rubidium bismuth oxide (RbBiO2) (P-1)
functional: ML-r2SCAN+rVV10
pressure derivative of the band gap: -30 meV/GPa

Nb4AuC2Sb (P-6m2)
functional: ML-r²SCAN
SOC-corrected formation energy: -0.47 eV per atom

BaHfCu2Al4 (Amm2)
functional: ML-r²SCAN
absorption cross section per unit volume of a small sphere in water from 400 to 700 nm: 14.0 μm²/μm³

B26H28Cl2CuN4Se4 (P-1)
functional: ML-r2SCAN+rVV10
energy offset ΔE to the next same-spin valence band: 0.227 eV

NpPb3Se2Br13Cl (P-1)
functional: ML-r2SCAN+rVV10
predicted direct band gap: 1.25 eV

intermetallic Ga5Fe2Au (I4/mcm)
functional: ML-r²SCAN
Fermi-level density of states g(E_F) in the presence of SOC: 0.388 per eV per atom

intermetallic AuGa (Pm-3m)
functional: ML-r²SCAN
universal elastic anisotropy index: 9.9

intermetallic BaCaMgZn9 (R-3m)
functional: ML-r²SCAN
average volume per atom: 19.2 Å^3/atom